According to ML-r2SCAN, orthorhombic La5GaTi4O17 in Pnnm, #58 (absolute temperature 300 K) has an isotopically pure lattice thermal conductivity of 2.27 W/mK.
At the ML-r2SCAN level, triclinic KEu(CO3)2 in P1, #1 (absolute temperature 300 K) shows an isotopically pure lattice thermal conductivity of 1.34 W/mK.
At the ML-r²SCAN+rVV10 level, Sr2GaAg6SbSe8 in Fdd2 (at 300 K) shows an isotopically pure lattice thermal conductivity of 0.301 W/mK.
According to ML-r2SCAN, monoclinic Sr8Ca3Zn3O14 in P2_1/c, #14 (temperature: 300) has an average lattice thermal conductivity κL at 300 K without isotope scattering (Boltzmann transport equation, r2SCAN) of 2.54 W/mK.
At the ML-r²SCAN+rVV10 level, triclinic Cs12TbY7Bi4Te24 in P-1, #2 (absolute temperature 300 K) shows an isotopically pure lattice thermal conductivity of 0.56 W/mK.
At the ML-r2SCAN level, monoclinic BaPd2F8 in C2/m, #12 (absolute temperature 300 K) shows an isotopically pure lattice thermal conductivity of 1.65 W/mK.
According to ML-r2SCAN, CoAsO3 in Pnma (at 300 K) has an isotopically pure lattice thermal conductivity of 4.6 W/mK.
At the ML-r²SCAN+rVV10 level, LaZnBi in F-43m (at 300 K) shows an isotopically pure lattice thermal conductivity of 2.73 W/mK.
According to ML-r2SCAN, monoclinic GaAl2P3 in Cc, #9 has an average lattice thermal conductivity κL at 300 K without isotope scattering (Boltzmann transport equation, r2SCAN) of 39 W/mK.
According to ML-r²SCAN+rVV10, tetragonal Cs2InAlTe4 in I-42m, #121 has an average lattice thermal conductivity κL at 300 K without isotope scattering (Boltzmann transport equation, r2SCAN) of 1.25 W/mK.
At the ML-r2SCAN level, trigonal Nd14AlSbS7O18 in P-3m1, #164 (absolute temperature 300 K) shows an isotopically pure lattice thermal conductivity of 2.52 W/mK.
At the ML-r2SCAN level, monoclinic CaScO(AsO4) in C2/c, #15 (absolute temperature 300 K) shows an isotopically pure lattice thermal conductivity of 2.84 W/mK.
At the ML-r²SCAN+rVV10 level, CsIn3Sb2Te2 in I-4m2 (temperature: 300) shows an average lattice thermal conductivity κL at 300 K without isotope scattering (Boltzmann transport equation, r2SCAN) of 1.73 W/mK.
According to ML-r²SCAN+U, MnScTiO5 in P-3 (at 300 K) has an isotopically pure lattice thermal conductivity of 6.2 W/mK.
At the ML-r2SCAN level, tetragonal Sr2SeF2 in I4/mmm, #139 (absolute temperature 300 K) shows an isotopically pure lattice thermal conductivity of 4.8 W/mK.
At the ML-r²SCAN+rVV10 level, Rb2MgP2S6 in R3m (temperature: 300) shows an average lattice thermal conductivity κL at 300 K without isotope scattering (Boltzmann transport equation, r2SCAN) of 1.14 W/mK.
According to ML-r2SCAN, orthorhombic Ba16Mo2As17At2Os in Pna2_1, #33 (absolute temperature 300 K) has an isotopically pure lattice thermal conductivity of 0.63 W/mK.
At the ML-r2SCAN level, orthorhombic K3PO4 in Pnma, #62 (absolute temperature 300 K) shows an isotopically pure lattice thermal conductivity of 0.85 W/mK.
At the ML-r2SCAN level, rhombohedral NdPaO4 in R-3m, #166 (temperature: 300) shows an average lattice thermal conductivity κL at 300 K without isotope scattering (Boltzmann transport equation, r2SCAN) of 9.8 W/mK.
At the ML-r2SCAN level, cubic CaAl2SO3 in F23, #196 (absolute temperature 300 K) shows an isotopically pure lattice thermal conductivity of 4.3 W/mK.
At the ML-r2SCAN level, Mg2InGaS4 in I-4 shows an average lattice thermal conductivity κL at 300 K without isotope scattering (Boltzmann transport equation, r2SCAN) of 3.3 W/mK.
At the ML-r²SCAN+rVV10 level, rhombohedral YGaS2 in R-3m, #166 shows an average lattice thermal conductivity κL at 300 K without isotope scattering (Boltzmann transport equation, r2SCAN) of 1.42 W/mK.
According to ML-r²SCAN+U, monoclinic MnHfF6 in Cm, #8 (absolute temperature 300 K) has an isotopically pure lattice thermal conductivity of 1.38 W/mK.
At the ML-r²SCAN+rVV10 level, tetragonal Al2SbP in P-4m2, #115 (temperature: 300) shows an average lattice thermal conductivity κL at 300 K without isotope scattering (Boltzmann transport equation, r2SCAN) of 45 W/mK.